Estimates, from a fitted model

Columns: ML-estimated zero-frequency dielectric constant; ML-estimated volume modulus [GPa]; ML-estimated Young's modulus [GPa]; ML-estimated band gap [electron-volts]; ML-estimated maximum zone-centre phonon frequency [cm-1]
Sr4SO7: 11.8 87 99 5.04 980
Cs3HgI4: 6.9 11.2 14.1 3.66 100
Ni0.481Cr0.1257Fe2.3883O4: 18.0 192 177 1.88 680
ZnTi2O10As2: 12.9 104 137 3.23 980
Sr2GdTaO6: 28.4 144 180 4.66 780
HgCsI2: 8.6 11.1 12.6 2.97 140
cuprous fluoride: 7.8 62 37.5 2.63 280
rhenium tetrafluoride: 5.6 29.3 46.8 2.44 720
Bi6Ta2Ho3B3O23: 43.3 105 122 3.26 1200
Mn3TaGdO10: 22.1 164 210 1.89 800
Ru2BiKO6: 28.7 162 167 0.42 680
C0.8As0.2: 6.2 52 112 2.27 1600
Cs0.82Li0.18Ru4O8: 20.5 141 131 0.22 760
FeTaSi2O8: 10.6 125 171 2.97 1100
Pt2La2O7: 14.5 175 179 1.61 660
PtSe2O8: 6.5 37.1 62 2.28 910